# Estimates from a network trained on simulations for known or invented materials

amorphous Si20Sb18Te56S6; ML-r2SCAN+D3 (remark: a learned potential made the glass); formation energy: -0.05 eV/atom
amorphous Sb54Y37Sr9 oxide; ML-DFT-r2SCAN (remark: a learned potential made the glass); formation energy: -2.57 eV/atom
Ge$_{20}$La$_{11.2}$Sc$_{7.3}$O$_{49.2}$N$_{12.3}$ glass; ML-DFT-r2SCAN (remark: a learned potential made the glass); formation energy: -2.50 eV/atom
amorphous Al53Si19Cr17Y11 oxide; ML-DFT-r2SCAN (remark: a learned potential made the glass); formation energy: -2.97 eV/atom
Si$_{28.5}$Sr$_{6.6}$Ti$_{3.9}$O$_{40.3}$N$_{20.7}$ glass; ML-DFT-r2SCAN (remark: a learned potential made the glass); formation energy: -2.33 eV/atom
Ta$_{15.6}$Si$_{13.7}$Y$_{2.5}$O$_{64.1}$N$_{4.1}$ glass; ML-DFT-r2SCAN (remark: a learned potential made the glass); formation energy: -2.87 eV/atom
amorphous Al48Y41Si11 oxide; ML-DFT-r2SCAN (remark: a learned potential made the glass); formation energy: -3.39 eV/atom
amorphous Mg36As35Y20Ti9 oxynitride with 31% N; ML-DFT-r2SCAN (remark: a learned potential made the glass); formation energy: -2.24 eV/atom
GaSiAsTeS glass (atomic ratio Ga:Si:As:Te:S = 3:13:27:40:17); ML-r2SCAN+D3 (remark: a learned potential made the glass); formation energy: -0.08 eV/atom
SiS$_3$ glass; ML-r2SCAN+D3 (remark: a learned potential made the glass); formation energy: -0.48 eV/atom
Si$_{17.1}$Sc$_{12.2}$Al$_{11.4}$O$_{37.9}$N$_{21.3}$ glass; ML-DFT-r2SCAN (remark: a learned potential made the glass); formation energy: -2.48 eV/atom
amorphous Si86Al11Ti3 oxynitride with 24% N; ML-DFT-r2SCAN (remark: a learned potential made the glass); formation energy: -2.41 eV/atom
amorphous Sb58Al42 oxide; ML-DFT-r2SCAN (remark: a learned potential made the glass); formation energy: -2.28 eV/atom
Si$_{33.1}$Ta$_{2.5}$O$_{48.3}$N$_{16.1}$ glass; ML-DFT-r2SCAN (remark: a learned potential made the glass); formation energy: -2.34 eV/atom
Si$_{15.9}$Ti$_{11.6}$Sr$_{8.7}$O$_{63.8}$ glass; ML-DFT-r2SCAN (remark: a learned potential made the glass); formation energy: -3.10 eV/atom
amorphous Si12Ga10Te78; ML-r2SCAN+D3 (remark: a learned potential made the glass); formation energy: -0.01 eV/atom